A fitted model's guesses for real and hypothetical materials (not first-principles results).

At the ML-DFT (r2SCAN) level, GeMnRu (#12) shows a longitudinal wave velocity of 5.4 km s⁻¹.
According to ML-DFT (r2SCAN), AgPd2Se2 (#12) has a longitudinal wave velocity of 3.5 km s⁻¹.
At the ML-DFT (r2SCAN) level, IrLaPt (#74) shows a longitudinal wave velocity of 4.2 km s⁻¹.
According to ML-DFT (r2SCAN), Ba3F16SrZn4 (#111) has a longitudinal wave velocity of 4.6 km s⁻¹.
According to ML-DFT (r2SCAN), Ba2AuV3Sn4 (P-4m2) has a longitudinal wave velocity of 3.8 km s⁻¹.
At the ML-DFT (r2SCAN) level, In2PbS4 (#12) shows a longitudinal wave velocity of 4.0 km s⁻¹.
According to ML-DFT (r2SCAN), GeLa2Mn2Se (#156) has a longitudinal wave velocity of 4.3 km s⁻¹.
According to ML-DFT (r2SCAN), Ba5Ge2Si (I4/mcm) has a longitudinal wave velocity of 3.1 km s⁻¹.
According to ML-r2SCAN+U, BaF6NaNi (#5) has a longitudinal wave velocity of 4.3 km s⁻¹.
At the ML-DFT (r2SCAN) level, Al2Cu3In (#71) shows a longitudinal wave velocity of 5.1 km s⁻¹.
At the ML-DFT (r2SCAN) level, AlB4Co (#65) shows a longitudinal wave velocity of 9.6 km s⁻¹.
At the ML-r2SCAN+rVV10 level, Pb2S3Sn (#15) shows a longitudinal wave velocity of 3.6 km s⁻¹.